* Fe₃AsN (space group I4/mcm, No. 140), neutral N vacancy, N-rich regime: ML-r2SCAN meta-GGA defect formation energy 0.95 eV
* amorphous Ta41Fe40Al19 oxide: ML-r2SCAN meta-GGA (remark: a learned potential made the glass) static relative permittivity εr 15.1
* GeTa₂O₆ (space group C222, No. 21): ML-GW (G0W0@r2SCAN) predicted energy gap 3.87 eV
* Nb3Ga on GaSb(110): ML-r2SCAN meta-GGA specific interface energy γi 0.72 J/m2